Task: estimate the ML-r2SCAN result for Ta2Ni on GaN(000-1).
Answer: interface energy 1.00 J/m²

Task: estimate the ML-r2SCAN result for VIr3 on diamond(111).
Answer: interface energy 3.90 J/m²

Q: What does ML-r2SCAN give for a VPt3/CdS(000-1) Schottky contact?
A: The interface energy is 1.00 J/m².

Q: What does ML-r2SCAN give for ZrOs2 on GaN(0001)?
A: The interface energy is 0.40 J/m².

Task: estimate the ML-r2SCAN result for CoSi on α-Ga2O3(11-20).
Answer: interface energy 0.27 J/m²

Task: estimate the ML-r2SCAN result for a WIr/CdTe(110) Schottky contact.
Answer: interface energy 1.59 J/m²

Q: What does ML-r2SCAN give for a Ti/AlP(001) Schottky contact?
A: The interface energy is -0.84 J/m².

Task: estimate the ML-r2SCAN result for a RhGe/AlSb(110) Schottky contact.
Answer: interface energy 0.36 J/m²

Task: estimate the ML-r2SCAN result for a BaSi6/Si(110) Schottky contact.
Answer: interface energy 0.45 J/m²

Task: estimate the ML-r2SCAN result for an AuCu/6H-SiC(0001) Schottky contact.
Answer: interface energy 1.57 J/m²

Task: estimate the ML-r2SCAN result for a MgCu2/GaSb(100) Schottky contact.
Answer: interface energy 0.55 J/m²

Q: What does ML-r2SCAN give for Mo3Ga on 4H-SiC(000-1)?
A: The interface energy is 2.15 J/m².

Q: What does ML-r2SCAN give for YCu5 on Ge(110)?
A: The interface energy is 0.26 J/m².

Q: What does ML-r2SCAN give for a NiSi2/diamond(110) Schottky contact?
A: The interface energy is 3.53 J/m².

Q: What does ML-r2SCAN give for HfH2 on 3C-SiC(110)?
A: The interface energy is 2.19 J/m².

Task: estimate the ML-r2SCAN result for a Ho/ZnO(000-1) Schottky contact.
Answer: interface energy -7.10 J/m²

Task: estimate the ML-r2SCAN result for a Hf3Si2/SiGe(110) Schottky contact.
Answer: interface energy 1.05 J/m²

Task: estimate the ML-r2SCAN result for a HfNi2Ga/InP(100) Schottky contact.
Answer: interface energy 0.19 J/m²

Q: What does ML-r2SCAN give for an YAg/ZnS(110) Schottky contact?
A: The interface energy is -2.07 J/m².

Task: estimate the ML-r2SCAN result for a ScRu/InP(100) Schottky contact.
Answer: interface energy -0.88 J/m²

Q: What does ML-r2SCAN give for a ReSi/ZnSe(001) Schottky contact?
A: The interface energy is 1.77 J/m².

Q: What does ML-r2SCAN give for a TiSi/3C-SiC(100) Schottky contact?
A: The interface energy is 2.37 J/m².

Q: What does ML-r2SCAN give for a Ta2Co/β-Ga2O3(010) Schottky contact?
A: The interface energy is 0.46 J/m².

Task: estimate the ML-r2SCAN result for YRh5 on Cd2SeTe(001).
Answer: interface energy -0.40 J/m²

Q: What does ML-r2SCAN give for a VGe2/AlGaN2(0001) Schottky contact?
A: The interface energy is 1.79 J/m².

Task: estimate the ML-r2SCAN result for an AuAl2/CdSe(000-1) Schottky contact.
Answer: interface energy 0.51 J/m²

Task: estimate the ML-r2SCAN result for ZrNi on c-BN(001).
Answer: interface energy 2.94 J/m²

Task: estimate the ML-r2SCAN result for a ScNi/GaN(10-10) Schottky contact.
Answer: interface energy -0.69 J/m²

Q: What does ML-r2SCAN give for NbCrN on AlP(001)?
A: The interface energy is 0.50 J/m².

Q: What does ML-r2SCAN give for a CrP2/Ge(110) Schottky contact?
A: The interface energy is 1.25 J/m².

Task: estimate the ML-r2SCAN result for TiB2 on Ga2AsP(001).
Answer: interface energy 2.07 J/m²

Q: What does ML-r2SCAN give for a Pt2Ga3/AlGaAs2(001) Schottky contact?
A: The interface energy is 0.86 J/m².